According to ML-HSE06, N_S in CaAg2SnTeS3 (P1) (remark: further charges may be stable) has a (1-/0) level relative to the valence band maximum of 0.1 eV.
According to ML-HSE06, Ta_Hf in Bi6HfO8(PO4)2 (C2) (remark: further charges may be stable) has a (1-/0) level relative to the valence band maximum of 4.0 eV.
At the ML-HSE06 level, S on Sb's site in Cu3SbS4 (I-42m) (remark: further charges may be stable) shows a (1-/0) level relative to the valence band maximum of 0.5 eV.
According to ML-r2SCAN+rVV10 with HSE06 band edges, Va_K in K2Sc2TeS6 (C2/m) (remark: further charges may be stable) has a (1-/0) level relative to the valence band maximum of 0.3 eV.